# Machine-learning estimates for possibly hypothetical materials

CoAl (110) on top of NaCl (110) by ML-r2SCAN+rVV10 with HSE06 band edges => Φ$_{Bn}$ 2.58 eV
TiAl(101) on GeO2(110) (rutile structure) by ML-r2SCAN+rVV10 with HSE06 band edges => Φ$_{Bn}$ 0.48 eV
Rh (001) on top of Y$_{2}$SiO$_{5}$ ($\bar{1}$11) by ML-r2SCAN+rVV10 with HSE06 band edges => Φ$_{Bn}$ 3.35 eV
Fe (110) on top of YAlO$_{3}$ (100) by ML-r2SCAN+rVV10 with HSE06 band edges => Φ$_{Bn}$ 3.04 eV
La (111) on top of LaScO$_{3}$ (100) by ML-r2SCAN+rVV10 with HSE06 band edges => Φ$_{Bn}$ 1.34 eV
Cr (110) on top of Zr-ended CaZrO$_{3}$ (010) by ML-r2SCAN+rVV10 with HSE06 band edges => Φ$_{Bn}$ 1.64 eV
Ag (001) on top of SrF$_{2}$ (110) by ML-r2SCAN+rVV10 with HSE06 band edges => Φ$_{Bn}$ 4.03 eV
TiN (001) on top of YF$_{3}$ (111) by ML-r2SCAN+rVV10 with HSE06 band edges => Φ$_{Bn}$ 2.74 eV
W (110) on top of LaGaO$_{3}$ (120) by ML-r2SCAN+rVV10 with HSE06 band edges => Φ$_{Bn}$ 1.99 eV
Pt$_{3}$Sn (111) on top of CaMoO$_{4}$ (112) by ML-r2SCAN+rVV10 with HSE06 band edges => Φ$_{Bn}$ 1.16 eV
Re (0001) on top of Sn-ended CaSnO$_{3}$ (010) by ML-r2SCAN+rVV10 with HSE06 band edges => Φ$_{Bn}$ 1.20 eV
Rh(001) on MgTiO3(10−14) (ilmenite structure) by ML-r2SCAN+rVV10 with HSE06 band edges => Φ$_{Bn}$ 1.55 eV
Re (0001) on top of La$_{2}$O$_{3}$ (0001) by ML-r2SCAN+rVV10 with HSE06 band edges => Φ$_{Bn}$ 1.87 eV
Pd(111) on TiO2-ended SrTiO3(001) (cubic perovskite structure) by ML-r2SCAN+rVV10 with HSE06 band edges => Φ$_{Bn}$ 0.79 eV
Ca (111) on top of LaAlO$_{3}$ (10$\bar{1}$4) by ML-r2SCAN+rVV10 with HSE06 band edges => Φ$_{Bn}$ 0.69 eV
Rh (111) on top of 4H-type SiC (11$\bar{2}$0) by ML-r2SCAN+rVV10 with HSE06 band edges => Φ$_{Bn}$ 1.76 eV